Estimates, from a fitted model

Columns: ML-estimated thermal conductivity k [W/(m K)]; ML-estimated Debye characteristic temperature [kelvin]; ML-estimated formation enthalpy [eV/atom]; ML-estimated bulk modulus [GPa]
Pb0.7Sn0.3S = 0.69 204 -0.50 44.2
tetragonal NdFeSeO [#129] = 2.53 268 -2.09 81
CeCs4As12 = 0.80 159 -0.54 19.9
trigonal DyCd2Bi2 [#164] = 7.1 154 -0.39 47.5
BiAsPb4O8 = 0.88 199 -1.30 42.2
EuBr2 = 1.02 162 -2.38 28.8
Rb3Sc4V2O8F9 = 1.78 365 -3.39 60
ZnGeP0.13As1.87 = 6.2 327 -0.23 71
P2V3 = 8.3 544 -0.86 181
BaSnSe2O7 = 2.00 276 -1.75 41.9
SrY2S4 [I-43d] = 2.12 318 -2.43 69
ZnZrAs2 = 3.63 307 -0.77 82
Tb4ZrGeTe2O8 = 1.48 337 -3.10 111
Fe2SnTe3 = 1.74 207 -0.18 35.5
RbAlI3Br = 0.418 104 -1.29 9.3
LiNdO2 = 2.47 416 -3.11 108
BaAg2SiSe4 = 0.469 178 -0.90 42.3
NaV2FeBHO9 = 2.62 467 -2.17 75
SiCl2O = 2.51 201 -2.04 10.1
CdCo0.1Ge0.9As2 = 3.26 242 -0.11 69
AgGe2 = 22.2 245 0.10 77
CuFeP = 4.80 406 -0.33 142
Ca2.96Fe0.04Al2Si3O12H0.28 = 6.0 814 -3.39 165
ordered AlP0.5As0.5 = 30.1 443 -0.71 83